{"formula": "FeBi3Mo2Pt2O15", "sg": "Cmmm", "xc": "ML-r2SCAN", "formation energy per atom [eV atom⁻¹]": -1.41}